Machine-learning estimates, not calculations

film of GeS₂ (001) on Na₂O (111) by surrogate r2SCAN+rVV10 → work of separation W_sep 0.38 J/m^2
film of RbLaO₂ (0001) on Si (111) by surrogate r2SCAN+rVV10 → work of separation W_sep 0.42 J/m^2
film of NiAl (110) on LaZn₅ (10-10) by surrogate r2SCAN+rVV10 → work of separation W_sep 2.31 J/m^2
P42/mnm RuO2(100) on P6222 CrSi2(10-10) by surrogate r2SCAN+rVV10 (remark: this method failed a lab check: work of separation) → work of separation W_sep 4.05 J/m^2
film of SrH₂ (100) on Ag₃AsSe₃ (11-20) by surrogate r2SCAN+rVV10 → work of separation W_sep 0.91 J/m^2
film of TaN (11-20) (P-6m2) on TbAs (100) by surrogate r2SCAN+rVV10 → work of separation W_sep 2.2 J/m^2
film of Nb₃Pt (110) on ScF₃ (110) by surrogate r2SCAN+rVV10 (remark: this method failed a lab check: work of separation) → work of separation W_sep 1.23 J/m^2
film of CoSn (0001) on ZrGe₂ (010) by surrogate r2SCAN+rVV10 → work of separation W_sep 3.33 J/m^2
film of Os (10-11) on PbS (100) by surrogate r2SCAN+rVV10 (remark: this method failed a lab check: work of separation) → work of separation W_sep 2.27 J/m^2
film of NbP (001) on MgF₂ (100) by surrogate r2SCAN+rVV10 (remark: this method failed a lab check: work of separation) → work of separation W_sep 0.9 J/m^2
interface between TiAl (101) and Ti-ended PbTiO₃ (100) by surrogate r2SCAN+rVV10 (remark: this method failed a lab check: a work of adhesion's change between two substrates) → work of separation W_sep 2.16 J/m^2
Sc(0001) on TaB(111) (CrB structure) by surrogate r2SCAN+rVV10 (remark: this method has passed no lab check, and failed one on pairs that react) → work of separation W_sep 4.12 J/m^2
I41/amd WB(112) on P4/mmm TiAlN2(001) [rock salt (100)] by surrogate r2SCAN+rVV10 → work of separation W_sep 2.65 J/m^2
film of Rh (111) on BaPd (010) by surrogate r2SCAN+rVV10 → work of separation W_sep 2.04 J/m^2
film of bcc W (110) on Ba₃W₂O₉ (01-12) by surrogate r2SCAN+rVV10 (remark: this method failed a lab check: work of separation) → work of separation W_sep 0.94 J/m^2
film of SrMg (110) on NbIr₃ (100) by surrogate r2SCAN+rVV10 → work of separation W_sep 3.01 J/m^2